an ML model of a learned potential predicts that amorphous germanium-arsenic-antimony-selenium (21 at.% Ge, 8 at.% As, 11 at.% Sb and 60 at.% Se) has a density of 4.4 g/cm³.
an ML model of a learned potential gives a-Sr₁₇.₂Ti₁₁.₃Si₁₀.₅O₆₀.₉ a density of 3.9 g/cm³.
an ML model of a learned potential predicts that a-Si₂₁Al₁₈.₆O₄₁N₁₉.₃ has a density of 2.8 g/cm³.
an ML model of a learned potential predicts that amorphous germanium-silicon-antimony-selenium (12 at.% Ge, 14 at.% Si, 13 at.% Sb and 61 at.% Se) has a density of 4.1 g/cm³.
an ML model of a learned potential predicts that amorphous gallium-germanium-silicon-selenium-sulfur (9 at.% Ga, 35 at.% Ge, 9 at.% Si, 35 at.% Se and 12 at.% S) has a density of 4.2 g/cm³.
an ML model of a learned potential predicts that amorphous Ga56Y34La8Ti2 oxynitride with 16% N has a density of 4.8 g/cm³.
an ML model of a learned potential predicts that non-crystalline Si₀.₈₅La₀.₁₁Sc₀.₀₄O₁.₉₂₅ has a density of 2.7 g/cm³.
an ML model of a learned potential gives amorphous Sb65La21Sc14 oxide a density of 4.9 g/cm³.
an ML model of a learned potential gives amorphous silicon-antimony-selenium (5 at.% Si, 10 at.% Sb and 85 at.% Se) a density of 4.3 g/cm³.
an ML model of a learned potential predicts that amorphous gallium-germanium-silicon-antimony-tellurium (19 at.% Ga, 14 at.% Ge, 24 at.% Si, 27 at.% Sb and 16 at.% Te) has a density of 5.0 g/cm³.
an ML model of a learned potential gives amorphous Ge15Si2S75Se8 a density of 2.3 g/cm³.
an ML model of a learned potential predicts that amorphous germanium-silicon-tellurium-selenium (43 at.% Ge, 20 at.% Si, 7 at.% Te and 30 at.% Se) has a density of 4.3 g/cm³.
an ML model of a learned potential gives amorphous antimony-selenium (36 at.% Sb and 64 at.% Se) a density of 5.2 g/cm³.
an ML model of a learned potential predicts that amorphous germanium-arsenic-antimony-tellurium-sulfur (15 at.% Ge, 12 at.% As, 28 at.% Sb, 29 at.% Te and 16 at.% S) has a density of 5.2 g/cm³.
an ML model of a learned potential gives amorphous Ge44Se37Te19 a density of 4.8 g/cm³.
an ML model of a learned potential gives amorphous Sb15Se74Te11 a density of 4.8 g/cm³.
an ML model of a learned potential gives a-Si₂₂.₃Y₈.₈Al₅.₅O₅₈.₄N₅.₁ a density of 3.1 g/cm³.
an ML model of a learned potential gives amorphous Si61Ta31Y8 oxide a density of 4.0 g/cm³.
an ML model of a learned potential predicts that amorphous germanium-antimony-tellurium-sulfur (15 at.% Ge, 7 at.% Sb, 67 at.% Te and 11 at.% S) has a density of 5.3 g/cm³.
an ML model of a learned potential predicts that amorphous Zn26Se59S15 has a density of 4.0 g/cm³.
an ML model of a learned potential predicts that amorphous Si44Y36Ga20 oxynitride with 31% N has a density of 4.0 g/cm³.
an ML model of a learned potential gives a-Si₃₂.₂Sc₅.₇O₄₀.₄N₂₁.₇ a density of 2.7 g/cm³.
an ML model of a learned potential predicts that a-Al₂₀.₃Ge₁₃.₄Ta₂.₅O₆₃.₇ has a density of 3.7 g/cm³.
an ML model of a learned potential predicts that amorphous Ge14Te86 has a density of 5.5 g/cm³.